Properties predicted by machine learning (not simulated directly):

C12Br20N12Na2NiO18 (space group P-1, #2) was studied in ML-r2SCAN+rVV10, where its second-order elastic constant C11 equals 31 GPa.
Sr3SbO (space group P-6, #174) was studied in ML-r2SCAN+rVV10, where its electronic DOS g(E_F) equals 0.247 per eV per atom.
Ho5Pd2In4 (space group I4/mmm, #139) was studied in ML-r²SCAN, where its ρ equals 9.4 g/cm3.
Within ML-r²SCAN, ZrCoAl (space group Pnma, #62) is found to have a saturation magnetization of 0.015 T.
BaPd6Si2 (space group P4/mmm, #123) was studied in ML-r²SCAN, where its volume-specific absorption cross-section σ_abs/V of a small sphere in H₂O (700–1350 nm) equals 5.45 μm²/μm³.
a Sc4IrCu2Al(01-12) slab (space group R-3m, #166) was studied in ML-r²SCAN, where its average surface stress (f_xx + f_yy)/2 (positive in tension) equals 1.49 N/m.
Within ML-r2SCAN+rVV10, a neutral vacant I site in Sr7CoBi4I4 (space group Pc, #7) is found to have a change in net magnetic moment per vacancy of 0.964 Bohr magnetons.
Within ML-r²SCAN, Au2RhZn (space group Cmcm) is found to have a reflectance at the dip minimum of 49.6 %.